# Surrogate-model predictions for real and hypothetical materials (not first-principles results)

With ML-r2SCAN+rVV10, we obtain for monoclinic In2K2Se3 (C2/m, no. 12) a m_h of 0.76 m₀.

With ML-r2SCAN meta-GGA, we obtain for trigonal C4H7LiO6 (P321, no. 150) a m_h of 8.7 m₀.

With ML-r2SCAN meta-GGA, we obtain for orthorhombic AgS3ScSn (Pnma, no. 62) a m_h of 0.92 m₀.

Calculations on rhombohedral F6MgRb2Sn (R-3, no. 148) with ML-r2SCAN+rVV10 yield a m_h of 3.00 m₀.

With ML-r2SCAN meta-GGA, we obtain for hexagonal Li11Mg2N5 (P63/mmc, no. 194) a m_h of 2.68 m₀.

Calculations on orthorhombic K3N3OTi2 (Pmc21, no. 26) with ML-r2SCAN meta-GGA yield a m_h of 2.43 m₀.

With ML-r2SCAN meta-GGA, we obtain for triclinic Ba3IrNaO6 (P-1, no. 2) a m_h of 9.2 m₀.

Calculations on BaNa2F6 (P-31m) with ML-r2SCAN meta-GGA yield a m_h of 12.1 m₀.

With ML-r2SCAN meta-GGA, we obtain for orthorhombic AlLi3O3 (C2221, no. 20) a m_h of 5.8 m₀.

Calculations on Cd2RuO4 (C2/c) with ML-r2SCAN meta-GGA yield a m_h of 2.89 m₀.

With ML-r2SCAN+rVV10, we obtain for cubic AmCl6NaRb2 (Fm-3m, no. 225) a m_h of 8.1 m₀.

With ML-r2SCAN meta-GGA, we obtain for trigonal Ba2CuF12Tl3 (P3m1, no. 156) a m_h of 11.3 m₀.